Output of a DFT surrogate for real and hypothetical materials.

formula & space group & system & functional & antisite pair formation energy (nearby sites) [eV] \\
\hline
orthorhombic Ra$_2$PN$_3$ & Cmc2$_1$, No. 36 & N–P exchange defect, charge: 0 & ML-DFT (r2SCAN) & 6.39 \\
trigonal Sr$_3$In$_3$SbGe$_2$O$_{14}$ & P321, No. 150 & In–Ge exchange defect, charge: 0 & ML-DFT (r2SCAN) & 1.90 \\
tetragonal AgScMo$_4$O$_{14}$ & I4, No. 79 & Ag–Sc exchange defect, charge: 0 & ML-DFT (r2SCAN) & 0.77 \\
RuAl2 & Fddd & Al and Ru on each other's sites, charge: 0 & ML-DFT (r2SCAN) & 4.47 \\
monoclinic Nb$_2$Te$_3$ & C2/m, No. 12 & Nb–Te exchange defect, charge: 0 & ML-r2SCAN+rVV10 & 4.70 \\
tetragonal Cd$_3$Be$_{11}$Te$_{14}$ & P$\bar{4}$m2, No. 115 & Be–Te exchange defect, charge: 0 & ML-r2SCAN+rVV10 & 5.11 \\
Sr3Al2Sn2 & Immm & Al and Sn on each other's sites, charge: 0 & ML-DFT (r2SCAN) & 0.66 \\
monoclinic Cu$_7$Al$_{45}$ & C2/m, No. 12 & Al–Cu exchange defect, charge: 0 & ML-DFT (r2SCAN) & 0.48 \\
monoclinic Zr$_4$PSe$_5$ & C2/m, No. 12 & P–Se exchange defect, charge: 0 & ML-DFT (r2SCAN) & 1.18 \\
hexagonal Hf$_3$Zr$_4$ & P6$_3$/m, No. 176 & Hf–Zr exchange defect, charge: 0 & ML-DFT (r2SCAN) & 0.12 \\
tetragonal Ti$_2$Si & I4/mcm, No. 140 & Si–Ti exchange defect, charge: 0 & ML-DFT (r2SCAN) & 3.92 \\
cubic Nb$_7$Pt & Im$\bar{3}$m, No. 229 & Pt–Nb exchange defect, charge: 0 & ML-DFT (r2SCAN) & 0.75 \\
monoclinic BeMoO$_4$ & P2/c, No. 13 & Be–Mo exchange defect, charge: 0 & ML-DFT (r2SCAN) & 3.59 \\
monoclinic CoGe & C2/m, No. 12 & Ge–Co exchange defect, charge: 0 & ML-DFT (r2SCAN) & 2.32 \\
orthorhombic CePa$_3$Mo$_2$O$_{13}$ & Cmmm, No. 65 & Pa–Ce exchange defect, charge: 0 & ML-DFT (r2SCAN) & 0.52 \\
triclinic BiHgN & P$\bar{1}$, No. 2 & Hg–Bi exchange defect, charge: 0 & ML-DFT (r2SCAN) & 0.58 \\
monoclinic Rb$_2$NbF$_7$ & C2/c, No. 15 & F–Nb exchange defect, charge: 0 & ML-DFT (r2SCAN) & 6.56 \\
rhombohedral AgZn$_2$AlSe$_4$ & R32, No. 155 & Ag–Zn exchange defect, charge: 0 & ML-DFT (r2SCAN) & 0.35 \\
rhombohedral Sm$_4$Ti$_3$O$_{12}$ & R$\bar{3}$, No. 148 & Sm–Ti exchange defect, charge: 0 & ML-DFT (r2SCAN) & 2.74 \\
Al5SiB2 & I4/mcm & B and Si on each other's sites, charge: 0 & ML-DFT (r2SCAN) & 0.73 \\
cubic GeSb$_4$Se$_8$ & F$\bar{4}$3m, No. 216 & Sb–Ge exchange defect, charge: 0 & ML-r2SCAN+rVV10 & 0.94 \\
trigonal RbY(SO$_4$)$_2$ & P$\bar{3}$, No. 147 & Rb–S exchange defect, charge: 0 & ML-DFT (r2SCAN) & 6.58 \\
tetragonal Ca$_2$MnPd & P4/mmm, No. 123 & Mn–Ca exchange defect, charge: 0 & ML-DFT (r2SCAN) & 1.41 \\
hexagonal ZrMn$_6$Ge$_6$ & P6/mmm, No. 191 & Ge–Mn exchange defect, charge: 0 & ML-DFT (r2SCAN) & 2.51 \\
orthorhombic TaAlGe$_2$O$_8$ & C222$_1$, No. 20 & Ta–Al exchange defect, charge: 0 & ML-DFT (r2SCAN) & 1.39 \\
orthorhombic Ru$_3$Bi$_2$B$_2$ & Cmmm, No. 65 & Bi–B exchange defect, charge: 0 & ML-DFT (r2SCAN) & 3.83 \\
monoclinic SrNa$_2$TeO$_6$ & P2$_1$/c, No. 14 & Sr–Na exchange defect, charge: 0 & ML-DFT (r2SCAN) & 0.62 \\
tetragonal AgZn$_2$InTe$_4$ & I$\bar{4}$2m, No. 121 & Ag–Zn exchange defect, charge: 0 & ML-r2SCAN+rVV10 & 0.15 \\
hexagonal GaTa$_7$O$_{19}$ & P$\bar{6}$c2, No. 188 & Ga–Ta exchange defect, charge: 0 & ML-DFT (r2SCAN) & 1.12 \\
rhombohedral Ba$_3$Zr$_3$Ni$_7$Rh$_3$ & R$\bar{3}$m, No. 166 & Ni–Ba exchange defect, charge: 0 & ML-DFT (r2SCAN) & 2.98 \\
cubic FeNi$_3$ & Pm$\bar{3}$m, No. 221 & Fe–Ni exchange defect, charge: 0 & ML-DFT (r2SCAN) & 0.63 \\
tetragonal Mg$_6$InSn & P4/mmm, No. 123 & Sn–Mg exchange defect, charge: 0 & ML-DFT (r2SCAN) & 0.69 \\